Estimates, from a fitted model

# ML-estimated heat of formation [eV per atom]; ML-estimated volume per atom [Å³/atom]
Ca2HgN2 | -0.67 17.5
K2Mg2Se3 | -1.49 29
Gd2SiO5 | -3.66 13.3
KMgN (Pnma) | -0.45 17.0
Y2Co17 | -0.11 13.0
Cr6GaSnPt10 | -0.35 14.9
Sr4LiMo2N7 | -0.95 16.3
KVO2F2 | -2.71 14.9